a holmium monosulfide (100)/gallium selenide (0001) (P63/mmc) stack was studied in ML-r2SCAN+rVV10 with HSE06 band edges (remark: this method failed a lab check; 4f levels left out), where its n-type Schottky barrier height equals 0.3 eV.